Machine-learning estimates, not calculations

Compound  Method  Remark  Work of separation [J/m²]
hexagonal Sc5Si3(10-10)/cubic La2O3(110) junction  ML-r²SCAN+rVV10  this method failed a lab check: work of separation  1.9
monoclinic TaSb2(001)/rhombohedral MgB9N(10-11) junction  ML-r²SCAN+rVV10  this method failed a lab check: work of separation  3.3
tetragonal Hf2Si(211)/cubic C(110) junction  ML-r²SCAN+rVV10  this method failed a lab check: work of separation  4.8
hexagonal InN(10-10)/rhombohedral CuInO2(01-12) junction  ML-r²SCAN+rVV10  -  1.6
hexagonal Sr(10-10)/hexagonal Ru2B3(10-12) junction  ML-r²SCAN+rVV10  -  2.7
β-Co(111)/Mn5Si3-type Ti5Si3(0001) junction  ML-r²SCAN+rVV10  -  4.3
tetragonal ZrSiS(001)/sillenite-type Bi12GeO20(100) junction  ML-r²SCAN+rVV10  this method failed a lab check: work of separation  0.7
hexagonal MnTe(10-10)/orthorhombic Ag3PSe4(010) junction  ML-r²SCAN+rVV10  -  0.5
cubic TiIr3(110)/hexagonal Ti(0001) junction  ML-r²SCAN+rVV10  -  6.3
Al(001)/MnP-structured PdSi(111) interface  ML-r²SCAN+rVV10  this method has passed no lab check, and failed one on pairs that react  2.4
hexagonal La(0001)/tetragonal Ta3B2(110) junction  ML-r²SCAN+rVV10  -  3.3
hexagonal CuScO2(11-20)/tetragonal ZnGeAs2(100) junction  ML-r²SCAN+rVV10  -  0.8
cubic PbTe(110)/cubic Mg2Si(110) junction  ML-r²SCAN+rVV10  -  1.1
P4/mmm TaRu(111) on Im-3m W(100)  ML-r²SCAN+rVV10  -  5.7
cubic HfW2(110)/tetragonal Ti2N(110) junction  ML-r²SCAN+rVV10  -  4.5
cubic LaMg2(100)/L12 TmIn3(110) junction  ML-r²SCAN+rVV10  -  2.1